1. Na3 O3 Sb1 (I-43m, No. 217), Br substituting for O: ML-HSE06 (remark: further charges may be stable) ε(+/0) − E_v 2.07 eV